Predictions of a model fitted to DFT for known or invented materials (not simulated directly):

VB₂ contact to c-BN(001); ML-r²SCAN with HSE06 band edges (remark: this method failed a lab check); Ec − EF at the interface 2.8 eV
cubic Sr₃Ge₂ (P4₁32), strontium hopping between interstitial positions, path: the easiest; ML-r²SCAN on a learned potential's paths; Em 0.2 eV
trigonal ScNiAgF₆ (P3̄1c); ML-r²SCAN+U and HSE06; static relative permittivity 6.2
RbSnH (P21/m); ML-r²SCAN+rVV10; formation energy -0.3 eV per atom
orthorhombic CoRe₃ (Pmmn); ML-r2SCAN; bulk modulus 349 GPa
F4̄3m GaSb(110) on Fm3̄m CaS(100); ML-r²SCAN+rVV10 (remark: this method failed a lab check); W_sep 0.3 J/m^2
InAs₁₋ₓPₓ (x = 0.5)/CdTe heterojunction, (110) orientation, at the in-plane lattice constant of InSb; ML-HSE06 + spin-orbit coupling (remark: this method failed a lab check); barrier height for electrons going from InAs₀.₅P₀.₅ to CdTe 1.2 eV
tetragonal Rh₅MnMg₄ (P4/mmm); ML-r2SCAN; Drude plasma frequency 5.0 eV
amorphous Al83Hf17 oxide; ML-r2SCAN (remark: a learned potential made the glass); static dielectric constant ε0 10
hexagonal Ag₃Mg(213̄0) surface (P6₃/mmc); an ML model of the study of adsorption in HSE06+D4 (starting from r²SCAN's structures); ΔE_ads of S (HSE06-D4) -1.3 eV
NbAlW6 (P4/mmm); ML-r2SCAN; Drude plasma frequency 5.0 eV
a-Al₀.₅Sm₀.₅O₁.₀₉N₀.₂₇/single-layer MoSe₂; ML-r²SCAN with hybrid band edges (remark: a learned potential made the glass; this method failed a lab check; 4f levels left out); conduction band offset (CBO, Al₀.₅Sm₀.₅O₁.₀₉N₀.₂₇ minus MoSe₂) 2.4 eV
monoclinic ULi₂K₂S₄ (P2₁/c); ML-G0W0 with spin-orbit coupling; estimated band gap 2.4 eV
trigonal Fe₄B₂O₉ (P3̄c1); ML-r2SCAN; formation energy -2.0 eV per atom
hexagonal Ni₂InSc₄C₃N(101̄3) surface (P6₃/mmc); ML-r2SCAN; γ_surf 1.7 J/m^2
Fm3̄m ScSb(100) on P4/nmm SrTiN₂(001); ML-r²SCAN+rVV10 (remark: this method failed a lab check); W_sep 0.7 J/m^2
Mg2InSbSe2 (Cm); ML-r²SCAN+rVV10; estimated band gap 1.1 eV
CsAs4F13 (I-4); ML-r2SCAN; static relative permittivity 9
β-In0.5Ga1.5O3/β-Al0.5In0.25Ga1.25O3 on β-Al0.5Ga1.5O3(001); an ML model of a dielectric-dependent hybrid + spin-orbit coupling (remark: this method failed a lab check); barrier height for holes going from β-In₀.₅Ga₁.₅O₃ to β-Al₀.₅In₀.₂₅Ga₁.₂₅O₃ 0.1 eV
monoclinic CaGeP₂O₈(100) surface (C2/m), from the bulk band edges; ML-HSE06; ionisation energy 10.4 eV
tetragonal Zn₂BPN₄ (I4̄), antisite nitrogen on the phosphorus sublattice; ML-r²SCAN with HSE06 band edges (remark: further charges may be stable); (0/-1) charge transition level above the VBM 2.8 eV
rhombohedral SnCdLu₆O₁₂ (R3); ML-r2SCAN; G 68 GPa
Cu2CdHfS4 (I-4), (001) surface; ML-r2SCAN; γ_surf 0.5 J/m^2
orthorhombic CaSiP₂ (Pna2₁), phosphorus vacancy; ML-HSE06 (remark: further charges may be stable); (+1/0) charge transition level above the VBM 1.1 eV